Formula & Method & Work of adhesion W$_{adh}$ for rigid separation [J/m²] \\
\hline
Sb(0001)–single-layer HfS$_2$ interface & ML-r2SCAN+rVV10 & 0.3 \\
monolayer GaSe on Ti3C2Cl2 & ML-r2SCAN+rVV10 & 0.2 \\
CuZn(110)–single-layer PdSe$_2$ interface & ML-r2SCAN+rVV10 & 1.9 \\
NiSi$_2$(111)–single-layer ZrS$_3$ interface & ML-r2SCAN+rVV10 & 0.4 \\
ZrSiTe–single-layer PbI$_2$ interface & ML-r2SCAN+rVV10 & 0.2 \\
monolayer BiOCl on Os(0001) & ML-r2SCAN+rVV10 & 0.5 \\
Cr(110)–single-layer PtSe$_2$ interface & ML-r2SCAN+rVV10 & 2.2 \\
Bi(0001)–single-layer TiS$_3$ interface & ML-r2SCAN+rVV10 & 0.4 \\
monolayer HfSe2 on ZrSiS & ML-r2SCAN+rVV10 & 0.3 \\
graphite–single-layer SnS interface & ML-r2SCAN+rVV10 & 0.3 \\
NbSe$_2$–single-layer HfS$_2$ interface & ML-r2SCAN+rVV10 & 0.3 \\
Ru(11$\bar{2}$0)–single-layer HfS$_2$ interface & ML-r2SCAN+rVV10 & 2.8 \\
monolayer HfSe2 on Pt3Sn(111) & ML-r2SCAN+rVV10 & 0.8 \\
monolayer PdS2 on Cr(100) & ML-r2SCAN+rVV10 & 6.5 \\
Pb(100)–single-layer arsenene interface & ML-r2SCAN+rVV10 & 0.4 \\
Cu$_3$Au(111)–single-layer arsenene interface & ML-r2SCAN+rVV10 & 1.1 \\